Estimated by a model fitted to DFT

[surrogate DFT-HSE06] baddeleyite-type hafnium oxide, Mn_Hf–H_i (remark: shallow levels aren't counted): transition level above valence band (-2/-3) = 4.95 eV
[estimated DFT-HSE06] beta-Si3N4 (P63/m), In on Si's site next to a vacancy of Si (remark: shallow levels aren't counted): transition level below conduction band (-1/-2) = 3.95 eV